# Estimates from a network trained on simulations (not first-principles results)

Formula	Space group	Theory	Energy of formation [eV per atom]
GdSc3Nb4(PO4)8(SO4)4	P1	ML-r2SCANh	-2.57